Task: estimate the ML-HSE06 + SOC result for the junction between Al₀.₈₁₂₅Ga₀.₁₈₇₅As₀.₂₅Sb₀.₇₅ and gallium antimonide, coherently strained to (001)-oriented GaSb (remark: this method failed a lab check).
Answer: conduction band offset of GaSb with respect to Al₀.₈₁₂₅Ga₀.₁₈₇₅As₀.₂₅Sb₀.₇₅ -0.3 eV

Q: What does ML-DFT-r2SCAN give for CaCu3Si2PdAu8 [I4/mmm]?
A: The predicted electronic band gap is 0.0 eV.

Q: What does ML-DFT-r2SCAN give for K₂Gd₃PaTa₂O₁₃ [Pm]?
A: The high-frequency dielectric constant is 4.2.

Task: estimate the ML-DFT-r2SCAN result for the (110) surface plane of Ag₅In₂Ga₄ [C2/m].
Answer: electron work function 4.2 eV

Q: What does ML-HSE06 + SOC give for the junction between In₀.₄₃₇₅Al₀.₅Ga₀.₀₆₂₅Sb and AlGaSb (12.5% Al), coherently strained to (110)-oriented InAs (remark: this method failed a lab check)?
A: The valence band offset of In₀.₄₃₇₅Al₀.₅Ga₀.₀₆₂₅Sb with respect to Al₀.₁₂₅Ga₀.₈₇₅Sb is 0.0 eV.

Task: estimate the ML-DFT-r2SCAN result for the (110) surface of Li10Mg3Be7N10 [Pmn21].
Answer: ionisation energy 3.2 eV

Task: estimate the ML-r2SCAN+rVV10 result for MnMoSeS₃ [P6̄].
Answer: Drude plasma energy ħΩ_p 0.6 eV

Q: What does an ML model of a dielectric-dependent hybrid + SOC give for the junction between lanthanum aluminate and LaGa₀.₇₅In₀.₂₅O₃, coherently strained to (001)-oriented SrTiO₃ (remark: this method failed a lab check)?
A: The valence band offset of LaAlO₃ with respect to LaGa₀.₇₅In₀.₂₅O₃ is 0.1 eV.

Q: What does ML-DFT-r2SCAN give for Sc2InGe [P21/m]?
A: The formation enthalpy is -0.7 eV atom⁻¹.

Task: estimate the ML-DFT-r2SCAN result for HfPt₂C [R3m].
Answer: compression modulus 235 GPa

Q: What does ML-DFT-r2SCAN give for largely disordered zirconium trialuminide deposited on a-ZrO₂, with 2 interfacial O atoms per nm² (remark: a learned potential made the glass)?
A: The unrelaxed work of separation is 3.0 J m⁻².

Task: estimate the ML-r2SCAN+rVV10 result for potassium chloride (100) (Fm3̄m)/nickel tungstate (120) (P2/c) (remark: this method failed a lab check).
Answer: interfacial work of separation 0.4 J m⁻²

Q: What does ML-HSE06 + SOC give for the junction between Si₀.₀₆₂₅Ge₀.₈₇₅Sn₀.₀₆₂₅ and SiGe (28.125% Ge), coherently strained to (001)-oriented GaAs (remark: this method failed a lab check)?
A: The conduction band offset of Si₀.₇₁₈₇₅Ge₀.₂₈₁₂₅ with respect to Si₀.₀₆₂₅Ge₀.₈₇₅Sn₀.₀₆₂₅ is -0.5 eV.

Q: What does ML-DFT-r2SCAN give for Sc₂Ge₃ [Cmcm] (remark: without LO-TO splitting)?
A: The highest Γ-point phonon frequency is 271 cm-1.

Q: What does ML-r2SCAN+rVV10 with HSE06 band edges give for germanium dioxide (101̄0) (P3₁21) on a ruthenium monosilicide (100) (P2₁3) substrate?
A: The valence band offset of GeO₂ with respect to RuSi is -3.4 eV.

Task: estimate the ML-RPBE result for the (100) surface plane of Mo₈Ni₂O [C2/m].
Answer: RPBE adsorption energy of O -1.3 eV

Task: estimate the ML-r2SCAN+rVV10 result for tin(100) (I4₁/amd)/hafnium(101̄0) (P6₃/mmc), lattice match 4 (remark: this method failed a lab check).
Answer: interfacial work of separation 3.0 J m⁻²

Q: What does ML-DFT-r2SCAN give for Dy2FeCo3 [R-3m]?
A: The formation enthalpy is -0.1 eV atom⁻¹.

Q: What does ML-DFT-r2SCAN give for RbCu₂₀Sn₃Sb₅ [C2/c]?
A: The predicted electronic band gap is 0.0 eV.

Q: What does ML-r2SCAN+rVV10 give for CsNaPH [P3m1]?
A: The average electron effective mass is 0.3 m_0.

Task: estimate the ML-HSE06 + SOC result for Si0.21875Ge0.78125/AlAs0.75P0.25 on GaAs(110) (remark: this method failed a lab check).
Answer: conduction band offset of AlAs₀.₇₅P₀.₂₅ with respect to Si₀.₂₁₈₇₅Ge₀.₇₈₁₂₅ -0.1 eV

Task: estimate the ML-DFT-r2SCAN result for VIr on Cd2SeTe(001).
Answer: interfacial energy 1.3 J m⁻²

Task: estimate the ML-r2SCAN+U+rVV10 result for NiPbBr₆ [P3̄1c].
Answer: average electron effective mass 1.4 m_0

Q: What does ML-DFT-r2SCAN give for the dilute limit of Al doping in manganese metal [P4₁32]?
A: The solution enthalpy referenced to the pure solute element is -0.7 eV.